Approximate values from a learned model for real and hypothetical materials

Nb<sub>2</sub>SiTe<sub>4</sub> in bilayer form by ML-r2SCAN+rVV10 (remark: this method failed a lab check) => work of adhesion 0.327 J m⁻²
bilayer BiS2 by ML-r2SCAN+rVV10 (remark: this method failed a lab check) => work of adhesion 0.374 J m⁻²
GdOI in bilayer form by ML-r2SCAN+rVV10 (remark: this method failed a lab check) => work of adhesion 0.251 J m⁻²
bilayer GeI2 by ML-r2SCAN+rVV10 (remark: this method failed a lab check) => work of adhesion 0.202 J m⁻²
bilayer MoTaS4 by ML-r2SCAN+rVV10 (remark: this method failed a lab check) => work of adhesion 0.373 J m⁻²
BiCl<sub>3</sub> in bilayer form by ML-r2SCAN+rVV10 (remark: this method failed a lab check) => work of adhesion 0.192 J m⁻²
bilayer CuS2Br by ML-r2SCAN+rVV10 (remark: this method failed a lab check) => work of adhesion 0.271 J m⁻²
MnTe<sub>2</sub> in bilayer form by ML-r2SCAN+rVV10 (remark: this method failed a lab check) => work of adhesion 0.384 J m⁻²
ThNBr in bilayer form by ML-r2SCAN+rVV10 (remark: this method failed a lab check) => work of adhesion 0.368 J m⁻²
CrBr<sub>3</sub> in bilayer form by ML-r2SCAN+rVV10 (remark: this method failed a lab check) => work of adhesion 0.202 J m⁻²
TaRhTe<sub>4</sub> in bilayer form by ML-r2SCAN+rVV10 (remark: this method failed a lab check) => work of adhesion 0.356 J m⁻²
Zr<sub>5</sub>P<sub>2</sub>S<sub>4</sub> in bilayer form by ML-r2SCAN+rVV10 (remark: this method failed a lab check) => work of adhesion 0.374 J m⁻²
MoI<sub>3</sub> in bilayer form by ML-r2SCAN+rVV10 (remark: this method failed a lab check) => work of adhesion 0.214 J m⁻²
SbTe<sub>2</sub> in bilayer form by ML-r2SCAN+rVV10 (remark: this method failed a lab check) => work of adhesion 0.362 J m⁻²
bilayer BiSe2 by ML-r2SCAN+rVV10 (remark: this method failed a lab check) => work of adhesion 0.338 J m⁻²
Al<sub>2</sub>Ge<sub>2</sub>O<sub>5</sub>(OH)<sub>4</sub> in bilayer form by ML-r2SCAN+rVV10 (remark: this method failed a lab check) => work of adhesion 0.402 J m⁻²